Estimates for ideal, clean interfaces

1. cubic NdPt₂(100)/cubic TiRu(100) interface: ML-r²SCAN+rVV10 work of separation W_sep 4.09 J/m2
2. cubic MgAu(111)/trigonal nickel ditelluride (0001) interface: ML-r²SCAN+rVV10 work of separation W_sep 1.04 J/m2
3. cubic indium phosphide (110)/monoclinic hafnium trisulfide (001) interface: ML-r²SCAN+rVV10 work of separation W_sep 0.24 J/m2
4. P-3m1 MgBr2(0001) on Fm-3m NaCl(100): ML-r²SCAN+rVV10 work of separation W_sep 0.16 J/m2